* Cs6Cd2TeO8 (P21): ML-r2SCAN+rVV10 (remark: without LO-TO splitting) ω_max(Γ) 642 1/cm
* CaCuP (P63/mmc), Au on Cu's site, in the growth that favours it most: ML-r2SCAN with HSE06 band edges (remark: further charges may be stable) formation energy for EF in the middle of the band gap 0.49 eV
* intermetallic La2RhZn (P2_1/m): ML-r2SCAN ρ(300 K) 83 μΩ-cm
* Cd (0001) contact to 1L-SnS: ML-r2SCAN+rVV10 with HSE06 band edges (remark: this method failed a lab check) electron Schottky barrier 0.73 eV
* TiMo3 (P4/mmm): ML-r2SCAN ρ(300 K) 9.7 μΩ-cm
* strontium lead mercury fluoride (SrPb2HgF8) (Pmmm): ML-HSE06 predicted band gap Eg 3.93 eV
* Fe2Cl5Ir (I4/mmm), (112) surface: an ML model of the study of adsorption in HSE06 (starting from r2SCAN's structures) E_ads(O) from HSE06 1.44 eV
* Ti3Sc12Sb3As2Se4 (C2/m): ML-r2SCAN E_form -1.21 eV/atom
* Mo (111) contact to 1L-h-BN: ML-r2SCAN+rVV10 with HSE06 band edges (remark: this method failed a lab check) electron Schottky barrier 1.89 eV
* Zr (P63/mmc), dilute Co solute: ML-r2SCAN enthalpy of solution from the pure element 1.00 eV
* MoP (10-10)/BaAl2O4 (10-10): ML-r2SCAN+rVV10 with HSE06 band edges (remark: this method failed a lab check) electron Schottky barrier 2.02 eV
* Ti3Ge (100)/V2MoO8 (010): ML-r2SCAN+rVV10 with HSE06 band edges (remark: this method failed a lab check) electron Schottky barrier -0.21 eV